Neural-network predictions for known or invented materials

When orthorhombic Pt2TiO6 (Pbcn) is calculated with ML-DFT (r2SCAN), the shear modulus is 96 GPa. We ran ML-DFT (r2SCAN) on LiEuB3S6 (Cc) and found that its shear modulus is 13 GPa.